Estimated by a model fitted to DFT

Formula & Space group & Case & Functional & Remark & Result \\
\hline
2H-WS2 & P63/mmc & Ga_W substitutional defect with Ag substituting for W as its nearest neighbour & ML-predicted HSE06 & - & binding energy (positive if they attract) (Fermi level at mid-gap) 0.11 eV \\
α-Al2O3 & - & Fe on Al's site next to interstitial K & estimated HSE06 & shallow levels aren't counted & transition level above valence band (-1/-2) 8.03 eV \\
wurtzite AlN & - & Hf replacing an Al atom next to substitutional Na on the Al sublattice & ML-predicted HSE06 & - & binding energy (positive if they attract) (Hf_Al(+1) + Na_Al(0) → Hf_Al–Na_Al(+1)) 0.43 eV \\
Si-I & - & Se_Si-Fe_i complex & surrogate HSE06 & shallow levels aren't counted & ε(+1/0) − E_V 0.76 eV \\
zinc-blende InP & - & complex of N at a site normally held by P and substitutional Sc on the In site at nearest-neighbour separation & ML-HSE06 & - & neutral complex dissociation energy 0.2 eV \\
α-quartz SiO2 & - & Ge on Si's site next to Li on Si's site & surrogate HSE06 & shallow levels aren't counted & transition level for +1/0 relative to the VBM 1.51 eV \\
cubic Sc2O3 & - & Ga_Sc substitutional defect immediately neighbouring one Co atom in an interstitial position & estimated HSE06 & - & binding energy associated with Ga_Sc(0) + Co_i(+3) → Ga_Sc–Co_i(+3) 0.62 eV \\
HfZrO4 & Pc & Y on the Zr sublattice and Se occupying one O site side by side, an ordered alloy & ML-predicted HSE06 & - & pair binding energy at total charge +1 0.53 eV \\
wurtzite ZnO & P63mc & Fe on Zn's site next to interstitial F & ML-predicted HSE06 & - & binding energy (attraction positive) for Fe_Zn(0) + F_i(-1) → Fe_Zn–F_i(-1) 0.26 eV \\
2H-WSe2 & - & single Li interstitial immediately neighbouring substitutional Ni on the W site & ML-predicted HSE06 & - & energy lowering upon pairing, Ni_W(-2) + Li_i(+1) → Ni_W–Li_i(-1) 0.91 eV \\
fluorite CaF2 & - & Mg on the Ca sublattice with Na at a site normally held by Ca as its nearest neighbour & estimated HSE06 & - & neutral-state association energy 0.42 eV \\
β-Ga2O3 & C2/m & interstitial C next to interstitial vanadium (V, which isn't a vacancy) & ML-estimated HSE06 & - & binding energy of the complex (Fermi level at the host's own trapped hole's level, positive means attraction) -1.59 eV \\